Machine-learning estimates, not calculations

At the surrogate HSE06 level, the complex formed by germanium on the aluminum site and hafnium on the aluminum site in theta-Al2O3 (remark: shallow levels aren't counted) shows a transition level above valence band (0/-1) of 5.89 eV.